Surrogate-model predictions

compound	theory	remark	work of interfacial separation [J/m2]
Fm-3m Ir (100) on a F-43m ZnSe (100) substrate	ML-estimated r²SCAN+rVV10	this method failed a lab check: work of separation	2.47
P-3m1 Ti2O (0001) on a P6/mmm CoSn (0001) substrate	ML-estimated r²SCAN+rVV10	-	5.23